Estimated by a model fitted to DFT

formula; space group; system; method; result
4H-SiC; P63mc; complex of boron replacing a carbon atom and hafnium at a silicon site; ML-estimated HSE06; binding energy of the pair in charge state 0 0.37 eV
wurtzite GaN; -; Al substituting for Ga in the first coordination shell of the W_Ga substitutional defect; ML-predicted HSE06; energy released by the reaction Al_Ga(0) + W_Ga(+3) → Al_Ga–W_Ga(+3) -0.14 eV
α-Al2O3; R-3c; complex of a Mg_Al substitution and an extra, interstitial Cr atom; ML-predicted HSE06; binding energy (positive if they attract) (Mg_Al(-1) + Cr_i(+3) → Mg_Al–Cr_i(+2)) 1.67 eV
α-quartz SiO2; P3221; Mg atom occupying a Si site next to a Si vacancy; surrogate HSE06; energy lowering upon pairing, Mg_Si(-2) + v_Si(-2) → Mg_Si–v_Si(-4) -1.12 eV
hexagonal La2O3; -; Se_O-V_O complex; ML-predicted HSE06; binding energy (positive if they attract) (Se_O(0) + v_O(0) → Se_O–v_O(0)) 0.4 eV
HfZrO4; Pc; Hf on the O sublattice paired with Sr occupying one Zr site at nearest-neighbour distance, an ordered alloy; estimated HSE06; neutral binding energy 6.55 eV
β-Si3N4; -; first-neighbour pair formed by Br on the N sublattice and Ge occupying one Si site; ML-estimated HSE06; energy released by the reaction Br_N(+2) + Ge_Si(0) → Br_N–Ge_Si(+2) 0.07 eV
bixbyite In2O3; -; substitutional La on the In site directly beside a single Sr atom replacing In; surrogate HSE06; complex binding energy for total charge +1 0.37 eV
diamond cubic Si; Fd-3m; P_Si-Na_i complex; ML-predicted HSE06; binding energy (positive if they attract) (between neutral defects) 0.07 eV
monoclinic HfO2; P21/c; extra Cr atom between lattice sites directly beside interstitial Li; estimated HSE06; neutral complex dissociation energy 1.11 eV
In0.5Ga0.5As, with In and Ga in alternate (001) planes (the real alloy is mostly random); -; substitutional Sn on the Ga site and a single Sn atom replacing Ga on neighbouring sites; surrogate HSE06; pair binding energy for a Fermi level at the conduction band's bottom -0.29 eV
rutile SnO2; P42/mnm; F on O's site next to Mg on Sn's site; surrogate HSE06; defect-pair binding energy for F_O(+1) + Mg_Sn(-2) → F_O–Mg_Sn(-1) 1.47 eV
wurtzite AlN; -; P at a site normally held by N in the first coordination shell of the B-on-Al substitution; estimated HSE06; binding energy (positive if they attract) (B_Al(+1) + P_N(+1) → B_Al–P_N(+2)) 1.84 eV
diamond-cubic Ge; Fd-3m; complex of Sn occupying one Ge site and the N_i defect at nearest-neighbour separation; estimated HSE06; binding energy (positive if they attract) (Fermi level at the valence band's top) 0.22 eV
zircon-type HfSiO4; -; one O atom in place of a host Hf atom directly beside Ba on the Si sublattice; ML-HSE06; stabilization energy of the pair in Ba_Si(-1) + O_Hf(0) → Ba_Si–O_Hf(-1) 2.97 eV
beta-Ga2O3; -; first-neighbour pair formed by the Ge-on-Ga substitution and an extra Cr atom between lattice sites; surrogate HSE06; binding energy of the pair in charge state +1 0.11 eV